These calculated values have been blurred a little, so none is exact.

Question: For a (10-15) grain boundary in ruthenium with carbon occupying interstice 2, carbon replacing the host atom at the spacious site and sulfur replacing that at the compressed site, what is the segregation energy normalised per defect in approximate r2SCAN (Ansatz, on a learned potential's structure, coarse mesh)? Answer: about -0.9 eV.
For a system consisting of the Mo Σ17(410) GB (configuration 2) with C substituting for Mo at the compressed site, the approximate LDA (Quantum ESPRESSO, on a learned potential's structure) segregation energy normalised per defect is about -2.5 eV.
Q: What is the approximate HSE06 (Ansatz, on a learned potential's structure, mesh ang: 24) segregation energy normalised per defect for a Σ5(210) grain boundary in Ir with Cl for its roomy atom? A: about -2.5 eV.
For the segregation energy normalised per defect for the Cu Σ19(331) GB with S_Cu at the loose site, the approximate DFT (r2SCAN) value is about -0.4 eV.
Estimated segregation energy normalised per defect for a Σ27(115) grain boundary in Co with C for its tight atom (approximate r2SCAN (VASP, mesh ang: 32)): -0.81 eV.
Density functional theory with approximate r2SCAN (Ansatz, on a learned potential's structure, coarse mesh) puts the segregation energy normalised per defect for a Σ11(113) grain boundary in Cu with C at interstitial site 1 (2-fold supercell) at about -1.52 eV.
When a Σ3(111) boundary in molybdenum containing an interstitial sulfur impurity at site 1 is treated with approximate r2SCAN (Ansatz, on a learned potential's structure, mesh ang: 24), the segregation energy normalised per defect is about -2.3 eV.
In this work, the segregation energy normalised per defect for a (11-23) grain boundary in Ru, second form, with its roomy atom taken out at the approximate r2SCAN (VASP, on a learned potential's structure, coarse mesh) level is about -0.8 eV.
The approximate DFT (r2SCAN) segregation energy normalised per defect for a Σ = 9 (221) CSL boundary in copper containing C interstitials at sites 1 and 3, O in place of the loosely packed host atom and S in place of the tightly packed one is -1.0 eV.
Note that the approximate r2SCAN (Ansatz, on a learned potential's structure, coarse mesh) segregation energy normalised per defect for a Σ = 5 (210) coincidence-site-lattice boundary in Cu with C occupying interstitial void 2 in a 2-fold cell is about -1.27 eV.
The segregation energy normalised per defect obtained with approximate r2SCAN (VASP, on a learned potential's structure, coarse mesh) for a Σ9(221) GB in molybdenum containing a monovacancy at the large-volume site is about -0.86 eV.
The approximate HSE06 (VASP, on a learned potential's structure, coarse mesh) data give the segregation energy normalised per defect for a (10-13) grain boundary in Ru with C for its roomy atom as about 0.99 eV.
[approximate r2SCAN (VASP, on a learned potential's structure, cutoff ev: 450, mesh ang: 32, semicore: True)] The segregation energy normalised per defect for a (10-15) grain boundary in Ru with C in hole 2 is about -1.83 eV.
